ML-r2SCAN predicts that orthorhombic Y3MoO7 (C2221, orthorhombic) has an E_coh of 6.74 eV/atom.
ML-r2SCAN+U gives cubic LiBa2PuO6 (Fm-3m, cubic) an estimated lowest direct bandgap of 2.08 eV.